# Learned estimates of DFT results for known or invented materials (not simulated directly)

compound, functional, remark, electron barrier [eV]
cobalt disilicide (111) contact to Al2Ge2O7 (11-1), ML-r2SCAN+rVV10 with HSE06 band edges, this method failed a lab check, 1.16
titanium nitride (100) contact to gallium selenide (0001) (P63/mmc), ML-r2SCAN+rVV10 with HSE06 band edges, this method failed a lab check, 0.00
LiPb (10-11) contact to VFeSb (100), ML-r2SCAN+rVV10 with HSE06 band edges, this method failed a lab check, 0.57
P-3m1 PtSe2(0001) on Ibam Ba2ZnAs2(010), ML-r2SCAN+rVV10 with HSE06 band edges, this method failed a lab check, 0.94
gold (100) contact to magnesium tungstate (010), ML-r2SCAN+rVV10 with HSE06 band edges, this method failed a lab check, 1.46
tantalum disilicide (10-11) contact to Cu2CdSiSe4 (010), ML-r2SCAN+rVV10 with HSE06 band edges, this method failed a lab check, 0.51
Fm-3m Au(100) on R-3m Bi2Te3(0001), ML-r2SCAN+rVV10 with HSE06 band edges, this method failed a lab check, -0.69
zirconium disilicide (001) contact to RbLuSe2 (10-14), ML-r2SCAN+rVV10 with HSE06 band edges, this method failed a lab check, 1.19
aluminum (110) contact to strontium metaniobate (010), ML-r2SCAN+rVV10 with HSE06 band edges, this method failed a lab check, 0.22
"Fd-3m NdPt2(111) on Cmc21 K2S3(010), fit 2", ML-r2SCAN+rVV10 with HSE06 band edges, this method failed a lab check; 4f levels left out, 0.53
iridium oxide (110) contact to strontium hydride bromide (001), ML-r2SCAN+rVV10 with HSE06 band edges, this method failed a lab check, 3.17
Pd20Te7 (01-12) contact to cubic carbon (100), ML-r2SCAN+rVV10 with HSE06 band edges, this method failed a lab check, 4.24